Predictions of a model fitted to DFT for possibly hypothetical materials (not calculations)

compound & space group & functional & remark & ω_max(Γ) [cm⁻¹] \\
\hline
CaCdZnSb2 & P3m1, no. 156 & ML-r2SCAN+rVV10 & without LO-TO splitting & 192 \\
Cd2BeO2S & Cmc21, no. 36 & ML-r2SCAN+rVV10 & without LO-TO splitting & 769 \\